Estimates, from a fitted model

Each compound, then its ML-estimated band gap [eV]
AlTe2.88S0.12Ge = 1.20
Ba3As2S8 = 2.44
Ag0.95BiAu0.05SeO = 0.96
Mn0.69Zn0.31SiN2 = 3.71
Tb0.94Nd0.06Fe2BiO6 = 1.86
HgBr0.2Cl0.8 = 3.13
BiYSe3 = 0.61
Li6Co0.2Ni0.8Cl8 = 3.87
Zn3Sb1.99Te0.01 = 0.56
Ce0.85Sm0.15O1.9 = 3.16
Nd3Cr(ClO2)3 (P63/m, hexagonal) = 2.23
Na0.9Cs0.1SnP = 1.02
NdY3S6 = 2.33
BaNaO4V = 3.71
Ca2Y0.96Al0.04InTe5 = 1.39
CuAgAsO4 = 2.24
Sr0.25Ba0.75O = 4.20
CuNb2V2O11 (R-3m, rhombohedral) = 1.71
Pr3IC2S8 = 2.70
Pr2Pd2Se2O3 (I4/mmm, tetragonal) = 1.25
C2/m Fe4Pt2N2O9 = 1.42
Zn0.1Cd0.9Se = 1.78
NaLaZnTe3 = 1.76
KTa3Se2O12 = 3.98
TiGaAgS4 = 1.13
Na2Ba(GeTe3)2 = 1.11
ZnCe2S4 = 2.31
AgSbCl2O8 = 3.70
SiAg2HgSe4 = 1.55
K2Dy2As2Se9 = 1.63
AgH2In2N3 (P-1, triclinic) = 1.84
KTmZnTe3 (Cmcm, orthorhombic) = 1.74